{"compound": "I impurity in Pt at T = 700 K", "method": "ML-DFT-r2SCAN", "free energy of solute segregation to grain boundaries [eV]": -1.00}
{"compound": "F impurity in Ag at T = 600 K", "method": "ML-DFT-r2SCAN", "free energy of solute segregation to grain boundaries [eV]": -0.61}
{"compound": "O impurity in Au at T = 700 K", "method": "ML-DFT-r2SCAN", "free energy of solute segregation to grain boundaries [eV]": -0.36}
{"compound": "Bi impurity in Cu at T = 750 K", "method": "ML-DFT-r2SCAN", "free energy of solute segregation to grain boundaries [eV]": -1.02}
{"compound": "Rh impurity in Pt at T = 600 K", "method": "ML-DFT-r2SCAN", "free energy of solute segregation to grain boundaries [eV]": 0.07}
{"compound": "Ba impurity in Ti at T = 900 K", "method": "ML-DFT-r2SCAN", "free energy of solute segregation to grain boundaries [eV]": -0.58}
{"compound": "Sr impurity in Co at T = 600 K", "method": "ML-DFT-r2SCAN", "free energy of solute segregation to grain boundaries [eV]": -2.00}
{"compound": "Te impurity in Pd at T = 450 K", "method": "ML-DFT-r2SCAN", "free energy of solute segregation to grain boundaries [eV]": -0.56}
{"compound": "Be in an hcp Co matrix (T = 850 K)", "method": "ML-DFT-r2SCAN", "free energy of solute segregation to grain boundaries [eV]": -0.28}
{"compound": "Hg impurity in Mo at T = 550 K", "method": "ML-DFT-r2SCAN", "free energy of solute segregation to grain boundaries [eV]": -1.29}
{"compound": "Tc impurity in Cu at T = 650 K", "method": "ML-DFT-r2SCAN", "free energy of solute segregation to grain boundaries [eV]": -0.30}
{"compound": "Mo impurity in Ti at T = 800 K", "method": "ML-DFT-r2SCAN", "free energy of solute segregation to grain boundaries [eV]": -0.41}
{"compound": "Ir impurity in Mo at T = 450 K", "method": "ML-DFT-r2SCAN", "free energy of solute segregation to grain boundaries [eV]": -1.31}
{"compound": "S impurity in Ni at T = 450 K", "method": "ML-DFT-r2SCAN", "free energy of solute segregation to grain boundaries [eV]": -1.27}
{"compound": "Sn in Cu at 400 K", "method": "ML-DFT-r2SCAN", "free energy of solute segregation to grain boundaries [eV]": -0.63}
{"compound": "Te impurity in Cu at T = 900 K", "method": "ML-DFT-r2SCAN", "free energy of solute segregation to grain boundaries [eV]": -0.91}
{"compound": "Ru in Ta at 750 K", "method": "ML-DFT-r2SCAN", "free energy of solute segregation to grain boundaries [eV]": -0.43}
{"compound": "Cu impurity in Rh at T = 600 K", "method": "ML-DFT-r2SCAN", "free energy of solute segregation to grain boundaries [eV]": -0.24}
{"compound": "B in Mo at 800 K", "method": "ML-DFT-r2SCAN", "free energy of solute segregation to grain boundaries [eV]": -2.91}
{"compound": "Sb impurity in Rh at T = 400 K", "method": "ML-DFT-r2SCAN", "free energy of solute segregation to grain boundaries [eV]": -0.72}
{"compound": "Se impurity in Cu at T = 900 K", "method": "ML-DFT-r2SCAN", "free energy of solute segregation to grain boundaries [eV]": -0.78}
{"compound": "Tl in Ag at 600 K", "method": "ML-DFT-r2SCAN", "free energy of solute segregation to grain boundaries [eV]": -0.24}
{"compound": "K in Mo at 550 K", "method": "ML-DFT-r2SCAN", "free energy of solute segregation to grain boundaries [eV]": -2.29}
{"compound": "Sc in an hcp Co matrix (T = 700 K)", "method": "ML-DFT-r2SCAN", "free energy of solute segregation to grain boundaries [eV]": -0.69}
{"compound": "V in Pt at 650 K", "method": "ML-DFT-r2SCAN", "free energy of solute segregation to grain boundaries [eV]": 0.01}
{"compound": "Ca in Ti at 800 K", "method": "ML-DFT-r2SCAN", "free energy of solute segregation to grain boundaries [eV]": -0.31}
{"compound": "Ga in Au at 600 K", "method": "ML-DFT-r2SCAN", "free energy of solute segregation to grain boundaries [eV]": -0.29}
{"compound": "Rh impurity in Cu at T = 900 K", "method": "ML-DFT-r2SCAN", "free energy of solute segregation to grain boundaries [eV]": -0.13}
{"compound": "O impurity in Mo at T = 600 K", "method": "ML-DFT-r2SCAN", "free energy of solute segregation to grain boundaries [eV]": -2.68}
{"compound": "N in Ta at 500 K", "method": "ML-DFT-r2SCAN", "free energy of solute segregation to grain boundaries [eV]": -1.33}
{"compound": "Sr in an hcp Co matrix (T = 600 K)", "method": "ML-DFT-r2SCAN", "free energy of solute segregation to grain boundaries [eV]": -1.86}
{"compound": "W impurity in Ta at T = 600 K", "method": "ML-DFT-r2SCAN", "free energy of solute segregation to grain boundaries [eV]": -0.13}